Crystal	Space group	Functional	Predicted bandgap energy [eV]
Na2CaVCl6	R3	ML-r²SCAN+U+rVV10	3.5
Nb4Ir8P9	Cmcm	ML-r2SCAN	0.0